Estimated by a model fitted to DFT

At the ML-estimated HSE06 level, a complex of a Na_Hf substitution and Ta at a Hf site in monoclinic HfO2 (remark: shallow levels aren't counted) shows an energy of the +1/0 transition above the valence band top of 0.67 eV.
According to ML-estimated HSE06, a complex of the Co_i defect and the B-on-Y substitution at nearest-neighbour separation in cubic Y2O3 (remark: shallow levels aren't counted) has a +1/0 ionization level above the VBM of 4.13 eV.
At the surrogate HSE06 level, a complex of Sn substituting for Ga and a N interstitial in β-Ga2O3 (space group C2/m) (remark: shallow levels aren't counted) shows a thermodynamic charge transition level (+3/+2) from the valence band of 0.86 eV.
According to ML-estimated HSE06, interstitial K beside Si in place of one N atom in β-Si3N4 (remark: shallow levels aren't counted) has a thermodynamic +2/0 level above the valence band of 2.49 eV.
At the ML-predicted HSE06 level, a complex of Sc on the Ga site and a missing Ga atom in zinc-blende GaAs (remark: shallow levels aren't counted) shows a transition level above valence band (0/-1) of 0.22 eV.
At the ML-hybrid DFT (HSE06) level, a pair made of a substitutional vanadium impurity at the Si site and a substitutional Ga impurity at the Si site in 4H-SiC (remark: shallow levels aren't counted) shows a (1-/2-) thermodynamic transition level above the valence band edge of 2.56 eV.
According to ML-HSE06, the 1NN complex of substitutional Mg on the Zr site with In at a site normally held by Si in zircon, ZrSiO4 (remark: shallow levels aren't counted) has a -2/-3 level, VBM-referenced of 1.78 eV.
At the ML-HSE06 level, As on the Si sublattice immediately neighbouring Cd substituting for Si in α-quartz SiO2 (remark: shallow levels aren't counted) shows a ε(-1/-3) above the valence band maximum of 6.23 eV.